{"compound": "ZnIn3Si4Rh6", "space_group": "R-3m, no. 166", "method": "ML-r2SCAN", "resistivity times mean free path [×10⁻¹⁶ Ω m²]": 18.4}
{"compound": "Nb10VInGa4Ru", "space_group": "Fmm2, no. 42", "method": "ML-r2SCAN", "resistivity times mean free path [×10⁻¹⁶ Ω m²]": 20.3}